Estimated by a model fitted to DFT

Within ML-r2SCAN, W$_\text{i}$ diffusion in monoclinic HfO$_2$ (space group P2$_1$/c, #14) (1+ charge state) is found to have a migration barrier of 3 eV.